These calculated values have been blurred a little, so none is exact

C on the O site neighboring Zr on the Al site in α-Al2O3 was studied in approximate HSE06 (remark: C_O–Zr_Al(+5) may not be converged; C_O–Zr_Al(+4) may not be converged; the host may rearrange around C_O–Zr_Al(+4); the host may rearrange around C_O–Zr_Al(+5)), where its (4+/5+) transition level above the valence band equals 1.51 eV.